formula & symmetry & method & position of filled surface states above the valence band edge [eV] \\
\hline
(011)-oriented CHKN$_{2}$ surface & P2$_{1}$2$_{1}$2$_{1}$ & ML-r2SCAN+rVV10 & 0.377 \\
(101)-oriented LiAsAt$_{6}$ surface & Pnma & ML-r2SCAN+U & 0.184 \\